formula; space group; system; functional; result
rhombohedral AuIr2FeLa6; R3; -; ML-r2SCAN; speed of sound (longitudinal) 2.8 km s⁻¹
BaMoO3(100) (Pm-3m)/YCuS2(100) (Pnma); -; -; ML-r2SCAN+rVV10; minimum distance across the interface d_min 2.3 angstrom
AgLiCdSiS4; I-4; at 300 K; ML-r2SCAN; volumetric heat capacity at constant volume 1.7 MJ/(m³ K)
hexagonal RhIrNd2Sr2N2; P-6; -; ML-r2SCAN; R at λ = 550 nm 44 %